Approximate values: calculated results with some random noise added.

Turning to a Σ7(123) rhodium grain boundary with hydrogen segregated to interstitial site 1 and phosphorus to interstitial site 3, and with hydrogen replacing the host atom at the large-volume site and sulfur the one at the small-volume site, the approximate r2SCAN (VASP, on a learned potential's structure, cutoff ev: 450, mesh ang: 32, semicore: True) segregation energy per point defect amounts to about -0.8 eV.
For the segregation energy per point defect of the H-decorated Σ11(113) Rh GB (interstitial positions 1 and 2 occupied), approximate DFT-r2SCAN yields about -0.14 eV.
The approximate r2SCAN (Ansatz, on a learned potential's structure, coarse mesh) data give the segregation energy per point defect for a Σ5(210) grain boundary in Rh with Si in hole 1 and Si in hole 2 as about -0.63 eV.
Question: For a Σ19(331) grain boundary in Rh with O in hole 1, what is the segregation energy per point defect in approximate HSE06 (VASP, on a learned potential's structure, mesh ang: 20)? Answer: about -1.4 eV.
At the approximate r2SCAN (VASP, on a learned potential's structure, cutoff ev: 450, mesh ang: 32) level, the segregation energy per point defect for the Cu Σ9(114) GB (model 2) with an interstitial S atom at position 2 is about -0.48 eV.
Going by approximate r2SCAN (Ansatz, on a learned potential's structure, mesh ang: 32), the segregation energy per point defect for the C-doped Mo Σ5(210) GB (tight-site substitution) should be about -2.42 eV.
In the approximate r2SCAN (Ansatz, on a learned potential's structure, mesh ang: 24, spin orbit: True) description of a Σ13(134) iridium grain boundary with F substituted at the spacious site, N substituted at the compressed site and one C atom in interstitial void 3, the segregation energy per point defect is -0.7 eV.
The segregation energy per point defect obtained with approximate DFT-r2SCAN for the C-segregated Σ5(210) boundary in Cu (interstitial position 2) is -1.21 eV.
For a Σ3(112) boundary in tungsten, modeled in a 3-fold cell, with H occupying interstitial void 1 and Si substituting for W at the roomy site, the approximate r2SCAN (Ansatz, on a learned potential's structure, mesh ang: 24) segregation energy per point defect is about -0.04 eV.
With the approximate r2SCAN (Ansatz, relaxing) functional, the segregation energy per point defect for a Σ13(320) grain boundary in Ir with Cl for its roomy atom works out to -2.69 eV.
Note that the approximate DFT-r2SCAN segregation energy per point defect for a Σ27(115) grain boundary in Cu with its tight atom taken out, in a 3-fold cell is about -0.2 eV.
The segregation energy per point defect obtained with approximate DFT-r2SCAN for the O-segregated Σ11(113) GB of Cu (4× cell, interstitial position 1) is about -0.5 eV.
